Machine-learning estimates, not calculations

compound, symmetry, system, functional, remark, result
monoclinic IGZO, No. 10, "Ge_In–V_O complex, alloy in an ordered configuration", estimated hybrid DFT (HSE06), shallow levels aren't counted, (3+/+) level relative to the valence band maximum 2.32 eV
zinc-blende gallium phosphide, -, "migration of the O_P–V_P pair, q = 0", estimated DFT (r2SCAN), -, migration barrier 2.75 eV
tetragonal zirconia, -, "Au interstitial migration, q = -1", ML-hybrid DFT (HSE06), -, migration barrier 1.3 eV
zinc-blende InP, F-43m, As on In's site next to As on In's site, estimated hybrid DFT (HSE06), shallow levels aren't counted, (+/0) level relative to the valence band maximum 0.91 eV
c-silicon, -, Ag_Si–C_Si complex, ML-predicted hybrid DFT (HSE06), -, binding energy (positive = bound) for neutral defects 0.77 eV
Si2N2O, Cmc21, Lu on Si's site next to P on Si's site, ML-predicted hybrid DFT (HSE06), -, binding energy (positive = bound) for (Lu_Si-P_Si)⁴⁻ from Lu_Si⁻ + P_Si³⁻ -0.98 eV
wurtzite aluminum nitride, -, S_N–K_i complex, ML-predicted hybrid DFT (HSE06), -, "binding energy (positive = bound) for p-type limit, EF = Ev -0.51 eV"
monoclinic HfO2, P21/c, Ca on Hf's site next to interstitial Mn, surrogate hybrid DFT (HSE06), shallow levels aren't counted, (-/2-) level relative to the valence band maximum 4 eV
zinc-blende ZnS, No. 216, Ti_Zn–H_i complex, ML-hybrid DFT (HSE06), -, "binding energy (positive = bound) for p-type limit, EF = Ev -0.86 eV"
4H-silicon carbide, -, F_C–Na_i complex, ML-predicted hybrid DFT (HSE06), -, binding energy (positive = bound) for (F_C-Na_i)⁰ from F_C⁻ + Na_i⁺ 1.84 eV
monoclinic ordered Hf0.5Zr0.5O2, No. 7, "Fe_Hf–Sr_Hf complex, alloy in an ordered configuration", ML-estimated hybrid DFT (HSE06), -, binding energy (positive = bound) for (Fe_Hf-Sr_Hf)⁰ from Fe_Hf⁰ + Sr_Hf⁰ 0.81 eV
ceria (CeO2), Fm-3m, Mg on Ce's site next to interstitial Cr, ML-predicted hybrid DFT (HSE06), -, binding energy (positive = bound) for (Mg_Ce-Cr_i)³⁺ from Mg_Ce⁻ + Cr_i⁴⁺ 1.79 eV
diamond (carbon), -, Sb_C–V_C complex, ML-predicted hybrid DFT (HSE06), shallow levels aren't counted, (+/0) level relative to the valence band maximum 1.07 eV
rhombohedral lanthanum aluminate, No. 167, Be_La–Nb_La complex, estimated hybrid DFT (HSE06), -, binding energy (positive = bound) for (Be_La-Nb_La)³⁻ from Be_La²⁻ + Nb_La⁻ 0.52 eV
diamond-cubic germanium, -, "Mg interstitial migration, q = 0", ML-estimated DFT (r2SCAN), -, migration barrier 1.09 eV
β-silicon nitride, -, Si_N–Li_i complex, estimated hybrid DFT (HSE06), shallow levels aren't counted, (2+/0) level relative to the valence band maximum 2.4 eV
2H-MoS2, P63/mmc, interstitial Be next to interstitial K, ML-estimated hybrid DFT (HSE06), shallow levels aren't counted, (2+/+) level relative to the valence band maximum 0.59 eV
α-quartz SiO2, P3221, Lu on Si's site next to Se on O's site, ML-hybrid DFT (HSE06), shallow levels aren't counted, (4+/3+) level relative to the valence band maximum 0.08 eV
cubic scandium oxide, No. 206, Ga_O–F_i complex, ML-hybrid DFT (HSE06), shallow levels aren't counted, (3-/4-) level relative to the valence band maximum 5.47 eV
bixbyite In2O3, Ia-3, Cu on In's site next to Zr on In's site, surrogate hybrid DFT (HSE06), shallow levels aren't counted, (0/-) level relative to the valence band maximum 1.44 eV
zinc-blende GaSb, F-43m, Al on Ga's site next to Ge on Ga's site, surrogate hybrid DFT (HSE06), -, binding energy (positive = bound) for (Al_Ga-Ge_Ga)⁺ from Al_Ga⁰ + Ge_Ga⁺ 0 eV
tetragonal hafnium silicate, No. 141, Be_Hf–Zn_Hf complex, ML-estimated hybrid DFT (HSE06), shallow levels aren't counted, (-/2-) level relative to the valence band maximum 1.49 eV
cubic cadmium telluride, -, I_Te–In_Cd complex, ML-hybrid DFT (HSE06), -, binding energy (positive = bound) for EF = Ev + Eg/2 -0.32 eV
cubic Y2O3, Ia-3, Sb on Y's site next to interstitial O, surrogate hybrid DFT (HSE06), shallow levels aren't counted, (3+/2+) level's depth below the conduction band minimum 5.47 eV